monolayer Bi2Se3 on VN(100) by ML-r2SCAN+rVV10 with HSE06 band edges (remark: this method failed a lab check) => electron Schottky barrier -0.87 eV